Estimates for ideal, clean interfaces

surrogate r2SCAN+rVV10 predicts that Pm-3m NiAl(110) on R-3m NaTmS2(10-14) (remark: this method failed a lab check: work of separation) has a work of separation W_sep of 1 J/m2.
surrogate r2SCAN+rVV10 predicts that P63/mmc Zr(10-11) on R-3m Sr2NBr(10-11) (remark: this method failed a lab check: work of separation) has a work of separation W_sep of 1 J/m2.
surrogate r2SCAN+rVV10 gives Cmcm NiB(010) on R-3 La4Ti3O12(01-12) (remark: this method failed a lab check: work of separation) a work of separation W_sep of 0.89 J/m2.
surrogate r2SCAN+rVV10 gives Cmcm YGe(001) on P4/nmm LaCuOSe(100) (remark: this method failed a lab check: work of separation) a work of separation W_sep of 1.32 J/m2.
surrogate r2SCAN+rVV10 predicts that Fm-3m TiN(100) on Pm-3n Cr3Si(100) has a work of separation W_sep of 2.62 J/m2.
surrogate r2SCAN+rVV10 gives a C15 NdMg2(111)/orthorhombic CuTe(001) junction a work of separation W_sep of 1.7 J/m2.
surrogate r2SCAN+rVV10 gives a hexagonal ZrB2(0001)/trigonal CaI2(0001) junction (remark: this method failed a lab check: work of separation) a work of separation W_sep of 0.32 J/m2.
surrogate r2SCAN+rVV10 predicts that a cubic RhSi(110)/trigonal HfS2(0001) junction (remark: this method failed a lab check: work of separation) has a work of separation W_sep of 0.45 J/m2.
surrogate r2SCAN+rVV10 gives a bcc Mo(111)/cubic ZnS(100) junction (remark: this method failed a lab check: work of separation) a work of separation W_sep of 2.56 J/m2.
surrogate r2SCAN+rVV10 predicts that a cubic Ag2O(110)/orthorhombic InS(100) junction has a work of separation W_sep of 0.83 J/m2.
surrogate r2SCAN+rVV10 predicts that P63/mmc Mg(0001) on Fm-3m HoS(100) has a work of separation W_sep of 0.92 J/m2.
surrogate r2SCAN+rVV10 predicts that Pm-3m ScPd3(111) on Pbcn MgNb2O6(100) (remark: this method failed a lab check: work of separation) has a work of separation W_sep of 1.62 J/m2.